README: all listed values are machine-learned estimates of what the stated method would give and should not be cited as calculations or measurements. Some random noise has been added.

According to ML-predicted r2SCAN, the solute segregation energy (energy with the dopant at its preferred interface site less that with it in the semiconductor) for the P_Si substitutional defect at the boundary between Si(100) and a film of Gd (hcp) (remark: an idealized interface) equals -1.6 eV.
The ML-predicted r2SCAN interfacial segregation energy for an extra silver atom between lattice sites at the buried interface of FeGe-covered Ge(110) (remark: an idealized interface) is -1.5 eV.
We consider phosphorus on a host lattice site at the interface between Er and SiGe(100) (remark: an idealized interface), for which the ML-predicted r2SCAN segregation energy per dopant atom is -2.9 eV.
We consider the aluminum-on-Ge substitution at the junction of Hf5Si3 (Mn5Si3 type) and Ge(100) (remark: an idealized interface), for which the ML-predicted r2SCAN interfacial segregation energy (energy at the preferred interface site, taking the semiconductor interior as zero) is -1.2 eV.
In the case of interstitial palladium at the Ge(111) face beneath a layer of PdGe (remark: an idealized interface), the segregation energy per atom (most stable interface position minus a position inside the semiconductor) from ML-predicted r2SCAN is about -1.6 eV.
In this work, the segregation energy (minimum dopant energy over interface sites minus its energy within the semiconductor) for magnesium substituting for Si at the interface of Yb (fcc) on SiGe(100) (remark: an idealized interface) at the ML-predicted r2SCAN level is about -3.09 eV.
In the case of an interstitial fluorine atom at the Ni3Sn4 (relaxed from COD 2106093)/Si(100) interface (remark: an idealized interface), the segregation energy (best interface site versus semiconductor bulk, negative values favour pile-up) from ML-predicted r2SCAN is -2.1 eV.
This section concerns antimony substituting for Si at the junction of NbB and Si(100) (remark: an idealized interface), whose segregation energy per atom (most stable interface position minus a position inside the semiconductor) in ML-predicted r2SCAN is -0.23 eV.
For the segregation energy per dopant atom of the tellurium-on-Si substitution at the interface between Sb and Si(100) (remark: an idealized interface), ML-predicted r2SCAN yields -1.04 eV.
ML-predicted r2SCAN minimum segregation energy (interface minus semiconductor interior, at the most favourable site) for an interstitial scandium atom at the interface of Si(110) with an overlayer of Ca5Ge3 (remark: an idealized interface): -1.02 eV.
Here the segregation energy (dopant energy at the best interface site minus that inside the semiconductor) for an interstitial carbon atom at the boundary between Si(100) and a film of Na (remark: an idealized interface) is given by ML-predicted r2SCAN as -1.71 eV.
The ML-predicted r2SCAN data give the segregation energy per atom (most stable interface position minus a position inside the semiconductor) for phosphorus on a host lattice site at the interface that Si(100) forms with BaSi6 (remark: an idealized interface) as -0.8 eV.
The predicted segregation energy (dopant energy at the best interface site minus that inside the semiconductor) for an extra oxygen atom between lattice sites at the interface between Yb and Si(100) (remark: an idealized interface), using ML-predicted r2SCAN, is about -1.50 eV.
The table lists the ML-predicted r2SCAN segregation energy (dopant energy at the best interface site minus that inside the semiconductor) for one copper atom in an interstitial position where a-Nb2O5 meets Si(100) (remark: an idealized interface; a learned potential made the glass) as -1.4 eV.
Applied to one tellurium atom in place of a host Si atom at the interface of Si(111) with an overlayer of Zr2Cu (relaxed from COD 1524981) (remark: an idealized interface), ML-predicted r2SCAN gives the best-site segregation energy as -1.70 eV.
In the ML-predicted r2SCAN description of one zirconium atom in an interstitial position at the interface that Si(111) forms with TiAl (remark: an idealized interface), the segregation energy (energy change on moving the dopant from inside the semiconductor to its most stable interface site) is about -2.8 eV.
If you need the interface segregation energy (referenced to the dopant inside the semiconductor, negative if the best interface site attracts it) for a single iron interstitial at the plane of contact between Bi and Ge(111) (remark: an idealized interface), ML-predicted r2SCAN gives -0.9 eV.
The entry for a single oxygen interstitial at the interface that Si(100) forms with a-In0.8Nb0.2O1.7 (remark: an idealized interface; a learned potential made the glass) records the ML-predicted r2SCAN segregation energy (final minus initial energy as the dopant leaves the semiconductor interior for the best interface site) as -1.6 eV.
